Output of a DFT surrogate for possibly hypothetical materials:

When cubic GeTe (100) on top of hexagonal Re (10-10) is calculated with ML-r2SCAN+rVV10 (remark: this method failed a lab check), the work of separation (WoS) is 2.89 J/m².
When rutile IrO2 (100) on top of hexagonal AuSn (10-11) is calculated with ML-r2SCAN+rVV10 (remark: this method failed a lab check), the work of separation (WoS) is 2.09 J/m².